Formula	Symmetry	Functional	Result
MnAl2SiTe4	Cm	ML-r2SCAN	high-frequency dielectric constant ε$_∞$ (r2SCAN) 8
monoclinic SbOF	No. 9	ML-r2SCAN and r2SCAN+rVV10	ion-clamped dielectric constant 3.6
tetragonal Hg$_5$Zn$_7$S$_{12}$	No. 121	ML-r2SCAN	ion-clamped dielectric constant 6.7
Ga13AsP10Se3	Aea2	ML-r2SCAN	high-frequency dielectric constant ε$_∞$ (r2SCAN) 9
monoclinic K$_2$Li$_2$ZrSe$_4$	No. 12	ML-r2SCAN	ion-clamped dielectric constant 5.7
orthorhombic SrH$_2$	No. 60	ML-r2SCAN	high-frequency dielectric constant ε$_∞$ (r2SCAN) 3.6
rhombohedral RbLaCdSe$_3$	No. 148	ML-r2SCAN	ion-clamped dielectric constant 5.0
tetragonal Sr$_2$WC$_2$SeO$_3$	No. 89	ML-r2SCAN	ion-clamped dielectric constant 4.8